Estimates from a network trained on simulations for possibly hypothetical materials (not simulated directly):

## SnTa2O6 [C2/m]
ML-r²SCAN results
electron effective mass m*: 1.63 mₑ